Learned estimates of DFT results (not simulated directly).

At the ML-r2SCAN+rVV10 level, the (102) surface of K4SiSe2S2 in P21212 shows a VBM depth below vacuum of 3.52 eV. According to ML-r²SCAN, a (0001)-oriented KSnHF6 surface in P6322, #182 has a VBM depth below vacuum of 8.94 eV. According to ML-r²SCAN, the (100) surface of Ba3V2O8 in I4122 has a VBM depth below vacuum of 6.06 eV. At the ML-r²SCAN level, a (101)-oriented CaPdBr6 surface in Pnna, #52 shows a VBM depth below vacuum of 7.03 eV. According to ML-r²SCAN, the (01-18) surface of Mg4OSe3 in R-3m has a VBM depth below vacuum of 5.12 eV. At the ML-r²SCAN level, the (112) surface of Mg3ZnO4 in I4/mmm shows a VBM depth below vacuum of 4.76 eV. According to ML-r2SCAN+rVV10, a (001)-oriented TlYP2S6 surface in P21, #4 has a VBM depth below vacuum of 5.97 eV. At the ML-r2SCAN+rVV10 level, the (01-11) surface of Mg2ZnTeSe2 in P3m1 shows a VBM depth below vacuum of 5.68 eV.